Machine-learning estimates, not calculations

CdTe (F-43m), Pt migration by the interstitial mechanism, zinc-blende, charge +1
functional: ML-estimated r2SCAN
migration barrier: 0.48 eV